Machine-learning estimates, not calculations

## calcium cyanamide (01$\bar{1}$2)/manganese titanate (0001) stack
surrogate r2SCAN+rVV10 results
work of separation: 0.9 J/m²